## amorphous Si79Zn13Hf8 oxide
ML-r2SCAN+rVV10 results
remark: a learned potential made the glass
formation energy per atom: -2.89 eV per atom

## a-Ge₄₆Ti₃₈Se₁₆
ML-r2SCAN+rVV10 results
remark: a learned potential made the glass
formation energy per atom: -0.41 eV per atom

## amorphous B63Ca30La7 oxynitride with 32% N
ML-r2SCAN+rVV10 results
remark: a learned potential made the glass
formation energy per atom: -2.34 eV per atom

## a-Si₈₁H₁₉ (2.707 g/cc)
ML-r2SCAN+rVV10 results
remark: a learned potential made the glass
formation energy per atom: 0.28 eV per atom

## amorphous 26.3Ga₂O₃·49.6SnO₂·24.1In₂O₃
ML-r2SCAN+rVV10 results
remark: a learned potential made the glass
formation energy per atom: -1.84 eV per atom

## amorphous Ir75Ga18P7
ML-r²SCAN results
remark: a learned potential made the glass
formation energy per atom: -0.07 eV per atom

## amorphous 61Bi₂O₃-26Li₂O-13Ta₂O₅ (mol%)
ML-r2SCAN+rVV10 results
remark: a learned potential made the glass
formation energy per atom: -1.78 eV per atom

## amorphous La68Pb32 oxide
ML-r2SCAN+rVV10 results
remark: a learned potential made the glass
formation energy per atom: -2.91 eV per atom

## amorphous 80.2TiO₂-9.9Al₂O₃-9.9ZnO (mol%)
ML-r2SCAN+rVV10 results
remark: a learned potential made the glass
formation energy per atom: -3.18 eV per atom

## Zr₈₇Mg₁₃ metallic glass
ML-r²SCAN results
remark: a learned potential made the glass
formation energy per atom: 0.15 eV per atom

## amorphous 51ZrO₂·49TeO₂
ML-r2SCAN+rVV10 results
remark: a learned potential made the glass
formation energy per atom: -2.39 eV per atom

## amorphous Sb41As19Se40
ML-r2SCAN+rVV10 results
remark: a learned potential made the glass
formation energy per atom: -0.06 eV per atom